ML estimates

Compound  Symmetry  System  Theory  Remark  Result
cubic MgS (100)/monoclinic CaGa4O7 (100) interface  -  -  ML-r2SCAN+rVV10  this method failed a lab check  work per unit area to separate the interface into two free surfaces 1.4 J/m2
SrAg2MgV2O8  P-1, #2  -  ML-hybrid DFT (HSE06)  -  optical dielectric constant 4.0
La4O  P-3m1, #164  -  ML-DFT (r2SCAN)  -  formation energy -1.2 eV atom⁻¹
amorphous SiLaOxNy (Si:La = 63:37, O:N = 77:23)  -  -  ML-r2SCAN+rVV10  a learned potential made the glass  Young's modulus E 91 GPa
amorphous Si0.47Al0.36Sr0.17O1.65  -  -  ML-hybrid DFT (HSE06)  a learned potential made the glass  predicted band gap (tail states included) 5.5 eV
Zr  P63/mmc, #194  dilute V impurity  ML-DFT (r2SCAN)  -  solution energy relative to the elemental solute 0.6 eV
orthorhombic ZrGeTe4 (010) covered by hexagonal ZnO (0001)A  -  -  ML-r2SCAN+rVV10 with HSE06 band edges  -  valence band discontinuity ΔE_v (positive if higher in the film) -2.2 eV
Sm3Au3Bi4  I-43d, #220  Bi-site Sn, at the defect's most favorable μ limit  ML-r2SCAN+rVV10 with HSE06 band edges  further charges may be stable  formation energy with the Fermi level at midgap 0.2 eV
C7H8N2O  P21  -  ML-r2SCAN+rVV10  -  average electron effective mass 5 m₀
AgMg2ScS4  P2/m, #10  -  ML-r2SCAN and r2SCAN+rVV10  -  static k value 21
CdSe/Ga0.375In0.625As heterojunction grown on InP(001)  -  -  ML-HSE06 + spin-orbit coupling  this method failed a lab check  conduction band discontinuity ΔE_c (positive if higher in the second layer) 0.0 eV
In6AlAs7  R3  -  ML-r2SCAN and r2SCAN+rVV10  -  static k value 15
CuNbO3(CO2)  P1, #1  -  ML-hybrid DFT (HSE06)  -  predicted VBM–CBM gap 2.1 eV
LiCaInN2  P2/m, #10  (10-2) surface, from the bulk band edges  ML-hybrid DFT (HSE06)  -  valence band maximum below the vacuum level 3.8 eV
Sc2InO  P63/mmc  (10-11) surface  ML-DFT (r2SCAN)  -  electron work function 3.6 eV
AgDyTe2  R-3m, #166  Ag-site Zn, at the defect's most favorable μ limit  ML-r2SCAN+rVV10 with HSE06 band edges  further charges may be stable  formation energy with the Fermi level at midgap 1.0 eV